Approximate values: calculated results with some random noise added.

Property: E_seg (relative to bulk Si0.5Ge0.5); system: F in an interfacial interstitial site of the Si0.5Ge0.5/Si(001) heterostructure (at a coverage of 1.69 × 10¹⁴ atoms cm⁻²) (remark: the alloy is an ordered stand-in); approximate HSE06 hybrid DFT value: -0.09 eV.
When Ge_Al or Ge_Ga at the Al0.25Ga0.75N/GaN(0001) interface (at a coverage of 0.95 × 10¹⁴ atoms cm⁻²) is treated with approximate r2SCAN meta-GGA, the E_seg (relative to bulk Al0.25Ga0.75N) is 0.0 eV.
Within the approximate HSE06 hybrid DFT approximation, the E_seg (relative to bulk GaAs) for In0.5Ga0.5P on GaAs(001) with F incorporated interstitially at the interface (at a coverage of 1.56 × 10¹⁴ atoms cm⁻²) takes the value about -0.2 eV.
The approximate HSE06 hybrid DFT result for the E_seg (relative to bulk Al0.25Ga0.75As) of O in place of As at the interface of Al0.25Ga0.75As on GaAs(001) (1.56×10¹⁴ per cm²) is about 0.1 eV.
The value we adopt for the approximate r2SCAN meta-GGA segregation energy from bulk Si of Cl_i at the Ge/Si(111) heterointerface (at a coverage of 1.95 × 10¹⁴ atoms cm⁻²) (remark: another sort of site lies lower) is -0.23 eV.
The segregation energy from bulk Si for B substituting for Ge or Si at the Ge/Si(111) heterointerface (at a coverage of 1.95 × 10¹⁴ atoms cm⁻²), according to approximate r2SCAN meta-GGA, is -0.48 eV.
System: Zn_Al or Zn_In at the In0.5Al0.5As/InP(001) interface (at a coverage of 1.43 × 10¹⁴ atoms cm⁻²); functional: approximate HSE06 hybrid DFT; E_seg (relative to bulk In0.5Al0.5As): about 0.10 eV.
For Cu as an interstitial at the interface of AlN on GaN(0001) (2.85×10¹⁴ per cm²), we find the approximate r2SCAN meta-GGA E_seg (relative to bulk GaN) to be 0.2 eV.
In this work, the E_seg (relative to bulk Si0.25Ge0.75) for Mg in place of Ge or Si at the interface of Ge on Si0.25Ge0.75(001) (1.59×10¹⁴ per cm²) (remark: the alloy is an ordered stand-in) at the approximate r2SCAN meta-GGA level is about -0.19 eV.
Using approximate r2SCAN meta-GGA, we find that the E_seg (relative to bulk Si0.5Ge0.5) for Cu in an interfacial interstitial site of the Si0.5Ge0.5/Ge(001) heterostructure (at a coverage of 1.55 × 10¹⁴ atoms cm⁻²) (remark: another sort of site lies lower; the alloy is an ordered stand-in) is -0.02 eV.
For the E_seg (relative to bulk In0.5Ga0.5As) of interfacial As-site N in the In0.5Al0.5As/In0.5Ga0.5As(001) heterostructure (at a coverage of 0.72 × 10¹⁴ atoms cm⁻²), approximate r2SCAN meta-GGA yields about -0.62 eV.
Note that the approximate r2SCAN meta-GGA E_seg (relative to bulk GaAs) for interfacial As-site C in the Al0.5Ga0.5As/GaAs(001) heterostructure (at a coverage of 0.78 × 10¹⁴ atoms cm⁻²) is about -0.22 eV.
The value we adopt for the approximate r2SCAN meta-GGA E_seg (relative to bulk InP) of In0.5Ga0.5As on InP(001) with F incorporated interstitially at the interface (at a coverage of 0.72 × 10¹⁴ atoms cm⁻²) is about -0.18 eV.
With approximate r2SCAN meta-GGA, the E_seg (relative to bulk In0.5Al0.5P) for interfacial P-site N in the In0.5Al0.5P/In0.5Ga0.5P(001) heterostructure (at a coverage of 1.55 × 10¹⁴ atoms cm⁻²) is -0.1 eV.
Approximate HSE06 hybrid DFT predicts the segregation energy from bulk Ge for Sb substituting for Ge or Si at the Ge/Si(110) heterointerface (at a coverage of 1.59 × 10¹⁴ atoms cm⁻²) to be 0.0 eV.
